Neither calculated nor measured, every value below is a machine-learned model's estimate of what the named method would find. Some random noise has been added.

For the relaxed separation work of Ta-ended tungsten carbide-type TaN(10-11) coated with Co(0001), with 5.1 atoms/nm² of N at the boundary (remark: not checked against measurements), surrogate r2SCAN yields about 3.5 J/m2.
The binding energy (drop in energy from two distant neutral defects to one neutral pair) obtained with surrogate HSE06 for Si on the Al sublattice and the B_Al substitutional defect in adjacent positions in the rhombohedral LaAlO3 lattice is about 1.13 eV.
The pair binding strength (energy by which the neutral pair lies below its separate neutral constituents) for the nearest-neighbour configuration of substitutional Be on the Si site and a single Ba atom replacing Si in silicon, according to surrogate HSE06, is 2.5 eV.
We consider SiGe containing C occupying one Si site and an interstitial Li atom as nearest neighbours, for which the surrogate HSE06 defect binding energy (pair and separate parts all uncharged, positive means bound) is 0.7 eV.
The predicted work of separation (relaxed separated slabs minus the joined interface, per unit area, with the impurity on its preferred side) for the Ga(010)/FeSi-type CoSi(001) interface after the addition of 0.38 ML of Cl (remark: this method has passed no lab check, and failed one on pairs that react), using surrogate r2SCAN+rVV10, is 1.7 J/m2.
The surrogate HSE06 data give the defect-pair binding energy (all species neutral, positive for attraction) for the Fe_i defect and the Ru_i defect on neighbouring sites in α-Al2O3 as -0.9 eV.
As for Ge (Fd-3m) containing the Nb_i defect attached to a vacancy decorated with two In on adjacent substitutional sites, the interstitial trapping energy (energy before capture minus energy after, neutral charge states throughout) with surrogate HSE06 comes out at 2.11 eV.
Surrogate r2SCAN predicts the work of separation (relaxed separated slabs minus the joined interface, per unit area, with the impurity on its preferred side) for Sn(100) on B-ended ZrB2(0001) (aluminium diboride structure) with O at a coverage of 3/4 ML where the two meet (remark: not checked against measurements) to be 0.5 J/m².
What does surrogate r2SCAN+rVV10 give for the work of adhesion (energy per area to part the interface into relaxed surfaces, leaving the impurity where the energy is lower) of the TiAl(101)/Hf-ended orthorhombic perovskite-type SrHfO3(010) interface after the addition of C at a dose of 1.0e15 cm^-2 (remark: this method failed a lab check: a work of adhesion's change between two substrates)? about 1.21 J/m².
We report the surrogate r2SCAN+rVV10 film-substrate work of separation (including relaxation, with the impurity remaining on the surface where it is more stable) for Mo(110) in contact with Mo-ended CuAl2-type Mo2B(001) across an interface containing S at a dose of 4.9e14 cm^-2 (remark: this method has passed no lab check, and failed one on pairs that react) as 3.0 J/m2.
With exchange and correlation described by surrogate r2SCAN, the interface segregation energy (lowest-energy interface site minus semiconductor bulk site) for Ga occupying one Si site at an interface site in the LaGe/Si(001) stack (remark: an idealized interface) is -0.8 eV.
Surrogate r2SCAN best-site segregation energy for the Mn_i defect at the buried interface of WB-covered Si(110) (remark: an idealized interface): -2.7 eV.
If you need the work of separation (relaxed, with the impurity staying on whichever surface gives the lower energy) for the La(001)/wurtzite-type GaN(11-20) interface after the addition of Al at a dose of 2.6e14 cm^-2 (remark: not checked against measurements), surrogate r2SCAN gives 2.3 J/m².
Method: surrogate r2SCAN+rVV10; property: relaxed separation energy per unit area; structure: the Ag(111)/Mn5Si3-type Ti5Si3(10-10) stack with B at a dose of 1.3e15 cm^-2 between the layers (remark: this method has passed no lab check, and failed one on pairs that react); value: 2.2 J/m2.
The interstitial detachment energy (cost of moving the added interstitial far from the cluster, all species neutral) obtained with surrogate HSE06 for a vacant site bordered by two Ga in substitutional positions in Ge (Fd-3m) with a single Pd interstitial attached is 2.9 eV.
